Estimates, from a fitted model

For each compound: ML-estimated linear expansion coefficient [ppm/K]; ML-estimated elastic modulus [GPa]; ML-estimated highest optical phonon frequency [cm^-1]; ML-estimated Debye characteristic temperature [K]
V-Ga compound VGa₂, 13.0 185 302 409
sodium iron nickel oxide (Na₀.₉₉Fe₀.₇Ni₀.₃O₂), 11.6 152 595 520
tantalum indium boride (Ta₂InB), 7.4 239 648 330
SmCo2C3 (P-3m1), 8.2 234 1013 500
technetium ditelluride, 12.2 62 254 190
Fe₂Zn₃Si₃O₁₂ (Ia3̄d, no. 230), 6.5 207 952 643
Ge3SnO8, 5.3 310 879 658
Fe(H₂VO₄)₂·2H₂O, 15.5 56 2742 414